Values estimated by a neural network for possibly hypothetical materials

| crystal | symmetry | functional | result |
|---|---|---|---|
| YInGaAg7Te8 | I-42m | ML-r2SCAN and r2SCAN+rVV10 | total (electronic + ionic) dielectric constant 11.5 |
| V3SeO6 | R3 | ML-DFT-r2SCAN | G 41.3 GPa |
| HfSrS3 | Pnma | ML-HSE06+D3 | total (electronic + ionic) dielectric constant 32.3 |
| Ca5SbAg2 | Pbam | ML-DFT-r2SCAN | formation energy from the elements -0.51 eV/atom |